Estimates for ideal, clean interfaces

When Cmcm ZrGe2(021) covered by Pm-3m TbHg(100) is calculated with ML-r2SCAN+rVV10, the work of separation W_sep is 2.57 J m-2.